Surrogate-model predictions

- 3C-SiC, Sb_C-Sr_Si complex: ML-estimated HSE06 (remark: shallow levels aren't counted) transition level above valence band (0/-1) 1.23 eV
- monoclinic HfO2 [P21/c], single B atom replacing Hf immediately neighbouring the Sn_Hf substitutional defect: estimated HSE06 binding energy for B_Hf(-1) + Sn_Hf(0) → B_Hf–Sn_Hf(-1) 0.27 eV
- monoclinic ZrO2, substitutional chlorine on the oxygen sublattice paired with sodium on the zirconium site: ML-HSE06 binding energy (positive if they attract) (between neutral defects) 6.13 eV
- bixbyite Y2O3, 1NN complex of one Si atom in place of a host Y atom with the Ni_Y substitutional defect: surrogate HSE06 binding energy with pair and constituents neutral 4.2 eV
- bixbyite In2O3, one Ga atom in place of a host In atom as a nearest neighbour of Na occupying one In site: estimated HSE06 (remark: shallow levels aren't counted) +1/0 ionization level above the VBM 0.47 eV
- zinc-blende GaAs, nearest-neighbor pair of interstitial lithium and a beryllium atom at an interstitial site: estimated HSE06 binding energy (positive if they attract) (Fermi level at mid-gap) -0.38 eV
- wurtzite GaN, nearest-neighbor pair of Fe replacing a Ga atom and a Cu atom occupying a Ga site: ML-predicted HSE06 binding energy (positive if they attract) (between neutral defects) 0.29 eV
- TiO2, F in interstitial configuration in the -1 charge state, rutile: estimated r2SCAN migration enthalpy 0.6 eV
- zinc-blende ZnTe, nearest-neighbour configuration of the V_Te defect and the Si_Zn substitutional defect: estimated HSE06 (remark: shallow levels aren't counted) +2/0 thermodynamic level (from VBM) 1.09 eV
- wurtzite AlN, complex of Y occupying one Al site and an extra Cl atom between lattice sites at nearest-neighbour separation: ML-HSE06 (remark: shallow levels aren't counted) transition level above valence band (+1/0) 3.08 eV
- alpha-Al2O3 [R-3c], Mg on the Al sublattice and the Re_Al substitutional defect side by side: ML-HSE06 binding energy associated with Mg_Al(-1) + Re_Al(+3) → Mg_Al–Re_Al(+2) 1.33 eV
- germanium, Sn on Ge's site next to Te on Ge's site: estimated HSE06 binding energy with pair and constituents neutral 0.06 eV
- MoS2 [P63/mmc], migration of interstitial He, bulk 2H, charge +2: ML-predicted r2SCAN diffusion barrier 0.97 eV
- hexagonal La2O3, complex of iodine at an oxygen site and rhenium replacing a lanthanum atom: ML-predicted HSE06 energy lowering upon pairing, I_O(+3) + Re_La(+4) → I_O–Re_La(+7) -0.75 eV
- rutile SnO2, complex of substitutional B on the Sn sublattice and a vacancy on the Sn site: ML-estimated HSE06 (remark: shallow levels aren't counted) (-1/-2) level measured from the valence band maximum 2.21 eV
- silicon, +2 state of interstitial Ni: ML-r2SCAN energy barrier for diffusion (excluding formation) 0.59 eV
- β-Si3N4, one Ag atom in place of a host Si atom as a nearest neighbour of Al occupying one Si site: surrogate HSE06 binding energy (positive if they attract) (Fermi level at the valence band's top) 0.37 eV
- zinc-blende InP, single In vacancy directly beside W substituting for In: surrogate HSE06 (remark: shallow levels aren't counted) (+1/0) level measured from the valence band maximum 0.26 eV
- BN [P63/mmc], +1 state of the interstitial Ru atom, hexagonal: ML-r2SCAN long-range migration barrier 0.42 eV
- β-Ga2O3, interstitial Fe next to interstitial Li: ML-HSE06 (remark: shallow levels aren't counted) charge transition level (+3/+2) below the conduction band minimum 2.41 eV
- Cu2O [Pn-3m], interstitial Ge, q = 0, cuprite: ML-r2SCAN migration barrier 0.51 eV
- wurtzite ZnO, In_Zn substitutional defect in the first coordination shell of an extra Zn atom between lattice sites: surrogate HSE06 (remark: shallow levels aren't counted) (+3/+1) level measured from the valence band maximum 2.22 eV
- zinc-blende GaP, S in place of one P atom beside Ag replacing a Ga atom: ML-predicted HSE06 (remark: shallow levels aren't counted) 0/-1 level, VBM-referenced 0.47 eV
- litharge-type SnO, F_O substitutional defect immediately neighbouring one B atom in place of a host Sn atom: ML-predicted HSE06 Fermi-level-dependent binding energy at mid-gap 0.41 eV